These calculated values have been blurred a little, so none is exact

- sinoite (Si2N2O), carbon on the nitrogen site: approximate HSE06 E(0/-1) − E_VBM 2.57 eV